Surrogate-model predictions

SiC (space group P63mc), substitutional Au on the Si sublattice diffusing with a Si vacancy, q = +1, 4H / ML-estimated HSE06 / energy barrier for diffusion (excluding formation) 4.26 eV
monoclinic HfO2 (space group P21/c), nearest-neighbour configuration of one C atom in an interstitial position and the Si-on-Hf substitution / ML-predicted HSE06 (remark: shallow levels aren't counted) / transition level below conduction band (+2/+1) 2.42 eV